Sr$_3$Al$_4$Zn$_8$Ag$_{24}$ (P$\bar{3}$m1) by ML-r²SCAN -> plasma energy ħω_p 4.63 eV
VAl$_4$Mo (P$\bar{3}$m1) by ML-r²SCAN -> plasma energy ħω_p 3.22 eV